Compound, Symmetry, Functional, Predicted VBM–CBM gap [eV]
LiAg2VO4, P2/c, ML-HSE06, 2.37
tetragonal Zr2O3Se, No. 129, ML-DD-r2SCANH with spin-orbit coupling, 2.48
tetragonal RaLaCuO2(BO3), No. 100, ML-HSE06, 2.74
rhombohedral LiSbF6, No. 148, ML-HSE06, 7.87
triclinic C6H15ClP2Se, No. 2, ML-HSE06, 4.45
orthorhombic VIn3Se2S6, No. 33, ML-G0W0 with spin-orbit coupling, 1.41
Sc5Al10Sb16Te48W, P-1, ML-HSE06, 0.78
orthorhombic CaSc2O4, No. 64, ML-HSE06, 4.46
monoclinic PdSO4, No. 15, ML-DD-r2SCANH with spin-orbit coupling, 4.29
hexagonal Hf2TiGaSn2, No. 194, ML-HSE06, 0.00
monoclinic Ba2CuInS4, No. 11, ML-HSE06, 2.02
monoclinic Rb2AcLuS4, No. 10, ML-HSE06, 3.38
orthorhombic Ta3MnNiSe10, No. 63, ML-HSE06, 0.00
triclinic C15H12N6O3Zn, No. 2, ML-HSE06, 3.85
tetragonal K17Zn9CdSF35, No. 107, ML-HSE06, 3.75
cubic Nb3V2O6, No. 217, ML-HSE06, 0.66
Fe2PN, P2/c, ML-HSE06, 0.00
monoclinic BiCo2F9, No. 5, ML-HSE06, 3.22
Na2PbUTe4, Pna21, ML-HSE06+D3, 1.40
orthorhombic CsRb2PuAuS8, No. 46, ML-HSE06, 1.46
triclinic Li7CoF12, No. 2, ML-HSE06, 2.28
orthorhombic LiGeSi3As4, No. 55, ML-HSE06, 1.51
trigonal RbKCeBr6, No. 163, ML-HSE06, 2.69
CeLa2O4Cl, P-1, ML-HSE06, 2.59